- FeCo₃Ga₂ [P-3m1], (10-10) surface: ML-r2SCAN+rVV10 vacuum work function 4.62 eV
- NaFe2Ni [Cmcm], (001) surface: ML-DFT (r2SCAN) vacuum work function 3.04 eV